Machine-learned estimates follow: all values approximate what the named method would give, and none is a calculation or measurement. Some random noise has been added.

We report the ML-estimated r2SCAN segregation energy (final minus initial energy as the dopant leaves the semiconductor interior for the best interface site) for the H interstitial where V (bcc) meets Si(110) (remark: an idealized interface) as -1.03 eV.
Using ML-estimated HSE06, we find that the defect-pair binding energy (all species neutral, positive for attraction) for the Ni-on-B substitution in the first coordination shell of one Pt atom in an interstitial position in BN (P63/mmc) is about 2.0 eV.
Here the relaxed adhesion energy (work per area to split the interface, minimized over which surface keeps the impurity) for the Pd(111)/HfO2(101) (tetragonal zirconia structure) interface with 0.14 ML of F (remark: not checked against measurements) is given by ML-estimated r2SCAN as 1.1 J/m2.
The relaxed work of separation that ML-estimated r2SCAN assigns to an interface holding 8.3 atoms of H per square nanometre between Pb(111) and Ti-ended Ti2AlC(0001) (211 MAX structure) (remark: not checked against measurements) is 1.07 J/m².
The entry for V(110) in contact with rhombohedral oxyfluoride-type YOF(0001) across an interface containing 2.0 H atoms per square nanometre (remark: not checked against measurements) records the ML-estimated r2SCAN relaxed interfacial work of separation as 0.6 J/m2.
ML-estimated r2SCAN puts the segregation energy (best interface site versus semiconductor bulk, negative values favour pile-up) for CuAl2 (relaxed from COD 9012196) on Si(001) with P on a host lattice site at the interface (remark: an idealized interface) at -1.2 eV.
According to ML-estimated r2SCAN+rVV10, the work of separation (relaxed separated slabs minus the joined interface, per unit area, with the impurity on its preferred side) for a layer of Ir(111) on a substrate of rutile-type RuO2(101) with F at 11.3 atoms per nm² sandwiched between them (remark: this method has passed no lab check, and failed one on pairs that react) equals 1.3 J/m2.
The value we adopt for the ML-estimated r2SCAN+rVV10 relaxed film-substrate work of separation of Ag(111) on Ti-ended Mn5Si3-type Ti5Si3(0001) with P at an areal density of 4.2 nm^-2 between them (remark: this method has passed no lab check, and failed one on pairs that react) is 1.5 J/m².
The ML-estimated r2SCAN+rVV10 prediction for the work of separation after relaxation of the Pt(001)/RuO2(101) (rutile structure) interface after the addition of F at 8.2 atoms per nm² (remark: this method has passed no lab check, and failed one on pairs that react) is 1.76 J/m².
